Machine-learning estimates, not calculations

When arsenic interstitial migration in cubic SiC in F-43m (3C, net charge 0) is calculated with estimated DFT (r2SCAN), the migration barrier is 1.69 eV.
When hafnium interstitial migration in cubic Y2O3 in Ia-3 (bixbyite, net charge +4) is calculated with ML-estimated hybrid DFT (HSE06), the migration barrier is 1.97 eV.
When nitrogen interstitial migration in monoclinic ordered Hf0.5Zr0.5O2 in Pc (ordered ferroelectric, singly negative) is calculated with ML-predicted DFT (r2SCAN), the migration barrier is 0.91 eV.
We ran ML-estimated DFT (r2SCAN) on Re migration by the interstitial mechanism in LaAlO3 in R-3c (rhombohedral, charge +1) and found that its migration barrier is 1.78 eV.
We ran ML-estimated DFT (r2SCAN) on As migration by the interstitial mechanism in GaP in F-43m (zinc-blende, charge +1) and found that its migration barrier is 0.61 eV.
When silver interstitial migration in tetragonal ZrO2 in P42/nmc (tetragonal, net charge 0) is calculated with estimated hybrid DFT (HSE06), the migration barrier is 1.37 eV.
When hafnium interstitial migration in cubic CdTe in F-43m (zinc-blende, doubly positive) is calculated with surrogate DFT (r2SCAN), the migration barrier is 1.2 eV.
We ran ML-estimated DFT (r2SCAN) on B migration by the vacancy mechanism in ZrN in Fm-3m (rock-salt, on N's site, paired with a vacancy of N) and found that its migration barrier is 4.01 eV.
We ran surrogate DFT (r2SCAN) on diffusion of the Ta_B-V_B complex in cubic BAs in F-43m (zinc-blende, net charge 0) and found that its migration barrier is 3.61 eV.
We ran ML-DFT (r2SCAN) on diffusion of the Mn_Ga-V_Ga complex in monoclinic Ga2O3 in C2/m (β-phase, doubly negative) and found that its migration barrier is 2.32 eV.
We ran estimated DFT (r2SCAN) on C migration by the interstitial mechanism in MgO in Fm-3m (rock-salt, charge -2) and found that its migration barrier is 2.24 eV.
When tungsten interstitial migration in orthorhombic Si2N2O in Cmc21 (orthorhombic, singly positive) is calculated with ML-DFT (r2SCAN), the migration barrier is 0.92 eV.